Estimated by a model fitted to DFT

divanadium carbide (010)/PdCoO2 (01-12) stack | ML-predicted r2SCAN+rVV10 | work of interfacial separation 3.49 J/m²
technetium (0001)/titanium diselenide (0001) stack | ML-predicted r2SCAN+rVV10 | work of interfacial separation 1.65 J/m²
hafnium germanate (001)/cadmium oxide (100) stack | ML-predicted r2SCAN+rVV10 | work of interfacial separation 0.86 J/m²
V3Ge (100)/nickel carbide (10-14) stack | ML-predicted r2SCAN+rVV10 | work of interfacial separation 4.6 J/m²